Compound	Symmetry	Method	F_vib(298 K) [meV atom⁻¹]
CaF2	I41/amd	ML-r2SCAN	12
AlVFe2	C2221, orthorhombic	ML-r2SCAN	19
Ga3CuAs2Se2	P-4m2, tetragonal	ML-r2SCAN	-24
Cu2U	P6/mmm, hexagonal	ML-r2SCAN	-44
Zn2Ni	P6/mmm, hexagonal	ML-r2SCAN	-23
BaCd2Sb2	P-3m1	ML-r2SCAN+rVV10	-68
Au12Pd7Ga4Hf6	Cm, monoclinic	ML-r2SCAN	-51
ZrHfTm2Rb2Se8	P21/c, monoclinic	ML-r2SCAN+rVV10	-48
CoPb2C2O7	P-421m, tetragonal	ML-r2SCAN+U	49
CeK2S3	C2/m, monoclinic	ML-r2SCAN	-26
AgSbSe2	Pnma, orthorhombic	ML-r2SCAN	-64
Al6Ga4Ni2Hg3O20	P21/c	ML-r2SCAN	51